Surrogate-model predictions (not first-principles results):

ML-r2SCAN+rVV10 with HSE06 band edges run on Ga(010) bonded to CaF2(110) (fluorite type) finished: n-type barrier height = 4.18 eV
ML-r2SCAN+rVV10 with HSE06 band edges run on TiAl(101) bonded to LaOBr(001) (matlockite type) finished: n-type barrier height = 1.19 eV
ML-r2SCAN+rVV10 with HSE06 band edges run on Pt(111) on Na2O(111) (antifluorite structure) finished: n-type barrier height = 2.66 eV
ML-r2SCAN+rVV10 with HSE06 band edges run on Ni(111) bonded to LaScO3(001) (orthorhombic perovskite type) finished: n-type barrier height = 2.46 eV
ML-r2SCAN+rVV10 with HSE06 band edges run on Mo(110) bonded to Y2Si2O7(111) (thortveitite type) finished: n-type barrier height = 2.01 eV
ML-r2SCAN+rVV10 with HSE06 band edges run on Au(001) bonded to ZnF2(110) (rutile type) finished: n-type barrier height = 1.44 eV
ML-r2SCAN+rVV10 with HSE06 band edges run on Cu(001) bonded to NaTaO3(001) (orthorhombic perovskite type) finished: n-type barrier height = 0.19 eV
ML-r2SCAN+rVV10 with HSE06 band edges run on Tl(0001) bonded to KCl(001) (rock salt type) finished: n-type barrier height = 2.54 eV
ML-r2SCAN+rVV10 with HSE06 band edges run on Cu(111) bonded to ZnTiO3(0001) (ilmenite type) finished: n-type barrier height = 2.17 eV
ML-r2SCAN+rVV10 with HSE06 band edges run on Cd(0001) bonded to Ca-ended CaZrO3(010) (orthorhombic perovskite type) finished: n-type barrier height = 2.12 eV
ML-r2SCAN+rVV10 with HSE06 band edges run on CuAu(101) bonded to Si3N4(0001) (β-silicon nitride structure) finished: n-type barrier height = 4.02 eV
ML-r2SCAN+rVV10 with HSE06 band edges run on Fe(110) bonded to ZrO2(101) (tetragonal zirconia structure) finished: n-type barrier height = 1.64 eV
ML-r2SCAN+rVV10 with HSE06 band edges run on RuAl(110) bonded to ZnAl2O4(001) (spinel type) finished: n-type barrier height = 2.51 eV
ML-r2SCAN+rVV10 with HSE06 band edges run on CuAu(101) bonded to YVO4(100) (zircon type) finished: n-type barrier height = 0.49 eV
ML-r2SCAN+rVV10 with HSE06 band edges run on Rh(001) on LiAlO2(100) (γ-LiAlO2 structure) finished: n-type barrier height = 2.69 eV
ML-r2SCAN+rVV10 with HSE06 band edges run on CuZn(110) bonded to LiYF4(101) (scheelite type) finished: n-type barrier height = 4.14 eV